Machine-learning estimates for materials that may not exist (not calculations)

We ran ML-r2SCAN+rVV10 on low-BaSi₂O₅(100) grown on zircon-type zirconium silicate (110) (remark: this method failed a lab check) and found that its work of separation is 0.29 J m⁻².
When cubic sodium sulfide (111) grown on wurtz-stannite AgCd₂GaS₄(110), lattice match 2 is calculated with ML-r2SCAN+rVV10 (remark: this method failed a lab check), the work of separation is 0.50 J m⁻².